# Predictions of a model fitted to DFT for real and hypothetical materials (not simulated directly)

ML-HSE06 hybrid DFT predicts that F on O's site in AlScO3 [Ibca] (remark: further charges may be stable) has a donor level (+1/0) above E_v of 5.41 eV.
ML-DD-RSH-CAM gives an oxygen monovacancy in Ra5Pt2O9 [P321, no. 150] (remark: further charges may be stable) a donor level (+1/0) above E_v of 1.54 eV.
ML-HSE06 hybrid DFT predicts that selenium-site fluorine in Rb4Th2(P2Se6)3 [P-1, no. 2] (remark: further charges may be stable) has a donor level (+1/0) above E_v of 1.14 eV.
ML-r2SCAN with HSE06 band edges gives nitrogen-site carbon in BaMg3TiN4 [Cm, no. 8] (remark: further charges may be stable) a donor level (+1/0) above E_v of 0.57 eV.